Output of a DFT surrogate for known or invented materials (not calculations)

## monoclinic Ca3WO6 (Cc)
ML-r2SCANh results
remark: without LO-TO splitting
highest-frequency Γ mode without LO–TO splitting: 847 1/cm

## cubic NaBiSe2 (Fd-3m)
ML-r2SCAN+rVV10 results
remark: without LO-TO splitting
highest-frequency Γ mode without LO–TO splitting: 173 1/cm

## LuTa2SnBiO10 (P-31c)
ML-r2SCAN+U results
remark: without LO-TO splitting
highest-frequency Γ mode without LO–TO splitting: 788 1/cm

## CoNi4B4Pt (Pmmn)
ML-DFT-r2SCAN results
remark: without LO-TO splitting
highest-frequency Γ mode without LO–TO splitting: 679 1/cm